# ML estimates

ML-r2SCAN+rVV10 predicts that K₄TlTe₇ in P3̄m1 has a lowest bulk plasmon energy of 5 eV.
ML-r2SCAN gives BiSnMn₃Ba₁₆Sb₂ in Cmmm a lowest bulk plasmon energy of 8 eV.
ML-r2SCAN gives BaZr in Cm a lowest bulk plasmon energy of 9 eV.
ML-r2SCAN gives Hf2ZrN in Pnna a lowest bulk plasmon energy of 17 eV.